Wherever a method is named below, the value is a machine-learned estimate of what it would give, not a calculation or measurement. Some random noise has been added.

The entry for Ba substituting for Si and an extra Ru atom between lattice sites on neighbouring sites in SiGe records the ML-estimated HSE06 defect-pair binding energy (all species neutral, positive for attraction) as about 2.7 eV.
With ML-estimated HSE06, the defect binding energy (pair and separate parts all uncharged, positive means bound) for H on a host lattice site and substitutional Ni on neighbouring sites in Ge is 0.6 eV.
For the stepwise interstitial binding energy for the Ge2V complex in silicon with an extra F atom between lattice sites attached (remark: all defects neutral), the ML-estimated HSE06 value is 2.75 eV.
Our ML-estimated HSE06 estimate of the attachment energy (one extra neutral interstitial joining a neutral cluster, positive if bound) for a dopant-vacancy complex of composition Bi2V in germanium after capturing the Cu_i defect is 2.12 eV.
Applied to an interstitial Hf atom attached to a single TeV defect in Ge, ML-estimated HSE06 gives the trap binding energy (last interstitial only, all species neutral, positive if trapped) as about 2.7 eV.
Entry for P substituting for Ge in the first coordination shell of one O atom in an interstitial position in SiGe, ordered as zinc blende (the real alloy is random): ML-estimated HSE06 neutral-state binding energy = 0.7 eV.
The table lists the ML-estimated HSE06 total neutral-cluster binding energy for the vacancy-centred Se3V cluster in Si as 8.21 eV.
For reference, the ML-estimated HSE06 interstitial trapping energy for interstitial Hf held at a complex of one vacancy and four Sb on adjoining lattice sites in germanium (remark: all defects neutral) is 1.51 eV.
Property: incremental interstitial binding energy; system: the complex formed when the Zn_i defect joins a dopant-vacancy complex of composition Al4V in Si (Fd-3m) (remark: all defects neutral); ML-estimated HSE06 value: 2.2 eV.
This section concerns the complex formed when the Ag_i defect joins the vacancy-centred Zn4V cluster in Ge, whose interstitial binding energy (relative to the existing neutral cluster and a distant neutral interstitial, positive if bound) in ML-estimated HSE06 is 3.0 eV.
Result for a vacancy decorated with three As and one Mg on adjacent substitutional sites in germanium, ML-estimated HSE06 level, total neutral-cluster binding energy: 6.50 eV.
Note on the complex formed when one Ru atom in an interstitial position joins the vacancy-dopant cluster Sn2V in germanium (remark: all defects neutral): binding energy of the added interstitial with ML-estimated HSE06 is 2.9 eV.
For reference, the ML-estimated HSE06 overall cluster binding energy (all species neutral, positive when more stable than the fully separated parts) for the vacancy-centred SSn2V cluster in Si is 4.5 eV.
The ML-estimated HSE06 number for the pair dissociation energy (energy needed to split the neutral pair into isolated neutral defects) of interstitial W adjacent to a single N interstitial in Ge is about 2.4 eV.
Property: pair binding strength (energy by which the neutral pair lies below its separate neutral constituents); system: the nearest-neighbour pair of N at an interstitial site and a single Pd atom replacing Si in SiGe, ordered as zinc blende (the real alloy is random); ML-estimated HSE06 value: about 1.26 eV.
Density functional theory with ML-estimated HSE06 puts the interstitial-to-cluster binding energy for one Pd atom in an interstitial position held at a single C2V defect in germanium (remark: all defects neutral) at about 3.2 eV.
If ML-estimated HSE06 is used for the H interstitial next to In at a site normally held by Ge in Ge (Fd-3m) (remark: all defects neutral), the resulting binding energy is 1.1 eV.
Within ML-estimated HSE06, the interstitial trapping energy (energy before capture minus energy after, neutral charge states throughout) for an extra H atom between lattice sites bound to a cluster of four Sb substituted next to a vacancy in Ge (Fd-3m) comes to 1.1 eV.
